Machine-learning estimates, not calculations

Al on the Zn sublattice with one Y atom in place of a host Zn atom as its nearest neighbour in zinc-blende ZnSe was studied in ML-HSE06, where its binding energy (positive if they attract) (between neutral defects) equals -0.27 eV.
Within ML-estimated HSE06, the nearest-neighbour configuration of the Nb-on-Ge substitution and one Te atom in place of a host O atom in quartz-type GeO2 is found to have a neutral complex dissociation energy of 0.6 eV.
The first-neighbour pair formed by F substituting for O and Cl occupying one O site in rutile SnO2 was studied in ML-estimated HSE06, where its complex binding energy with E_F at the conduction band's bottom equals -0.19 eV.
Within surrogate HSE06, a single Si atom replacing Hf and Sn substituting for Si side by side in HfSiO4 [I41/amd] is found to have a defect-pair binding energy for Si_Hf(+1) + Sn_Si(0) → Si_Hf–Sn_Si(+1) of 0.76 eV.
Within estimated HSE06, a nearest-neighbor pair of a Co_i interstitial and a Ti_In substitution in cubic InP [F-43m] is found to have a complex binding energy, Ti_In(+1) + Co_i(+1) → Ti_In–Co_i(+2) of -0.23 eV.
Within estimated HSE06, C on O's site next to interstitial Fe in m-HfO2 is found to have a pair binding energy (C_O(0) + Fe_i(+1) → C_O–Fe_i(+1)) of 1.93 eV.
Within ML-estimated HSE06, a Be_i interstitial beside substitutional molybdenum on the sulfur sublattice in 2H-MoS2 [P63/mmc] is found to have a complex binding energy with E_F at the valence band's top of -0.41 eV.
The first-neighbour pair formed by Ag occupying one Si site and an interstitial Cu atom in alpha-quartz SiO2 [P3221] was studied in ML-estimated HSE06, where its E_B (neutral) equals 7.54 eV.
Interstitial Li paired with a Na atom at an interstitial site in silicon was studied in ML-HSE06, where its binding energy when E_F lies at mid-gap equals -0.33 eV.
Within surrogate HSE06, a complex of Ta on the Hf site and interstitial Li in HfZrO4 [Pc] (an ordered alloy) is found to have a complex binding energy for total charge -4 of 0.82 eV.
A nearest-neighbor pair of Sn in place of one Ga atom and a N atom occupying an O site in β-Ga2O3 was studied in ML-HSE06, where its binding energy (positive if they attract) (N_O(+1) + Sn_Ga(+1) → N_O–Sn_Ga(+2)) equals -0.52 eV.
Within ML-predicted HSE06, the nearest-neighbour configuration of Zr on the La sublattice and Ni on the La sublattice in hexagonal La2O3 is found to have a stabilization energy of the pair in Ni_La(-3) + Zr_La(-1) → Ni_La–Zr_La(-4) of 0.3 eV.